Estimates, from a fitted model

# ML-estimated bandgap [electronvolts]; ML-estimated average volume per atom [Å³ per atom]
CdAgAs: 0.16 20.9
CdLa2Se2F4: 2.74 18.89
Mn0.4Zn0.6SiN2: 3.88 10.86
SrHCl0.5Br0.5: 4.67 20.7
BaZrS2.94Te0.06: 1.68 24.9
MnAsS3: 2.10 21.2
Tb2CCl2: 0.53 22.3
triclinic Rb2Sn(AuO2)2 (P-1, No. 2): 2.69 20.9
K2HgTe2: 1.90 37.7
LaOBr0.47I0.53: 4.94 24.0
RbSrAsS4: 2.85 27.7
Tl2Cu2GeSe4: 1.30 24.2
CaMg2P2: 2.15 21.7
Ba2LaCoTe5: 0.42 32.6
CsHf0.33W1.67O6: 3.46 15.74
Ti0.8Co0.2O2: 2.23 10.92
YAs5O14: 4.62 13.44
Ca0.72Sn0.28S: 2.34 23.7
YbNdO3: 4.03 14.14
tetragonal Cu2Zn0.3Cd0.7SnS4 (I-4, No. 82): 1.37 20.9
trigonal Hf0.06Zr0.94S2 (P-3m1, No. 164): 1.79 22.5
In0.95Al0.05Sb: 0.31 33.9
ZnC2O2N2: 4.98 12.79
Sr6BBrO7: 4.87 17.64